Surrogate-model predictions

| Compound | Space group | Case | Method | Remark | Result |
|---|---|---|---|---|---|
| gallium(III) nitride | - | As–K complex (As_{N}–Kᵢ) | ML-predicted HSE | shallow levels aren't counted | (2+/+) defect level above the top of the valence band 0.05 eV |
| quartz (silicon dioxide) | No. 154 | Ba–C complex (Ba_{Si}–C_{O}) | ML-HSE | shallow levels aren't counted | (3+/2+) defect level above the top of the valence band 0.39 eV |
| monoclinic gallium(III) oxide | - | As–Li complex (As_{O}–Liᵢ) | ML-HSE | shallow levels aren't counted | (+/0) defect level above the top of the valence band 2.18 eV |
| A-lanthana | - | S–vacancy complex (S_{O}–V_{La}) | surrogate HSE | shallow levels aren't counted | (-/3-) defect level above the top of the valence band 2.79 eV |
| monoclinic HfO2 | P21/c | As on O's site next to a vacancy of O | surrogate HSE | shallow levels aren't counted | (5+/3+) defect level above the top of the valence band 1.55 eV |
| rhombohedral LaAlO3 | R-3c | Lu on La's site next to interstitial Cu | surrogate HSE | shallow levels aren't counted | (2+/+) defect level above the top of the valence band 2.33 eV |
| C | Fd-3m | B on C's site next to interstitial N | estimated HSE | shallow levels aren't counted | (0/-) defect level above the top of the valence band 3.06 eV |
| sinoite (disilicon dinitride oxide) | - | Y–Ni complex (Y_{Si}–Niᵢ) | ML-HSE | shallow levels aren't counted | (-/3-) defect level above the top of the valence band 6.5 eV |
| aluminum arsenide | - | vacancy–F complex (V_{As}–Fᵢ) | ML-predicted HSE | shallow levels aren't counted | (0/-) defect level above the top of the valence band 1.82 eV |
| boron nitride | No. 216 | In–In complex (In_{B}–In_{B}) | ML-HSE | shallow levels aren't counted | (+/0) defect level above the top of the valence band 0.72 eV |
| 4H-silicon carbide | No. 186 | Sn–N complex (Sn_{Si}–Nᵢ) | ML-estimated HSE | shallow levels aren't counted | (2+/+) defect level above the top of the valence band 0.13 eV |
| indium(III) phosphide | - | N–Sn complex (N_{P}–Sn_{In}) | ML-estimated HSE | shallow levels aren't counted | (+/0) defect level above the top of the valence band 1.26 eV |
| bixbyite indium(III) oxide | No. 206 | Na–F complex (Na_{In}–Fᵢ) | surrogate HSE | shallow levels aren't counted | (2-/3-) defect level above the top of the valence band 2.06 eV |
| rutile titania | - | Ba–Fe complex (Ba_{Ti}–Fe_{Ti}) | estimated HSE | shallow levels aren't counted | (2+/+) defect level above the top of the valence band 0.32 eV |
| IGZO | No. 10 | Ca–Ca complex (Ca_{Ga}–Ca_{Zn}), an ordered alloy | ML-estimated HSE | shallow levels aren't counted | (+/0) defect level above the top of the valence band 0.31 eV |
| α-Al2O3 | R-3c | C on O's site next to interstitial Cu | ML-predicted HSE | shallow levels aren't counted | (-/3-) defect level above the top of the valence band 8.07 eV |
| aluminum nitride | - | B–O complex (B_{Al}–Oᵢ) | ML-predicted HSE | shallow levels aren't counted | (0/2-) defect level above the top of the valence band 3.42 eV |
| hafnon (hafnium orthosilicate) | - | Ge–vacancy complex (Ge_{Si}–V_{Si}) | ML-HSE | shallow levels aren't counted | (+/0) defect level above the top of the valence band 0.66 eV |
| cubic yttria | - | Zn–vacancy complex (Zn_{Y}–V_{O}) | ML-estimated HSE | shallow levels aren't counted | (2-/3-) defect level above the top of the valence band 5.41 eV |
| zircon-type ZrSiO₄ | - | Mn–N complex (Mn_{Zr}–Nᵢ) | surrogate HSE | shallow levels aren't counted | (3+/2+) defect level above the top of the valence band 0.3 eV |
| monoclinic ZrO2 | P21/c | F on O's site next to Re on Zr's site | estimated HSE | shallow levels aren't counted | (4+/3+) defect level above the top of the valence band 1.97 eV |
| cubic boron arsenide | No. 216 | Mo–Zr complex (Mo_{B}–Zr_{B}) | ML-estimated HSE | shallow levels aren't counted | (+/0) defect level above the top of the valence band 1.72 eV |
| HfZrO4 | Pc | S on O's site next to Si on Hf's site, an ordered alloy | ML-estimated HSE | shallow levels aren't counted | (4+/2+) defect level above the top of the valence band 1.96 eV |
| silicon | - | O–Se complex (O_{Si}–Se_{Si}) | ML-predicted HSE | shallow levels aren't counted | (2+/+) defect level above the top of the valence band 0.4 eV |